* rhombohedral Ba₃SnSeS₃ (space group R3m): ML-HSE06 estimated electronic band gap 1.81 eV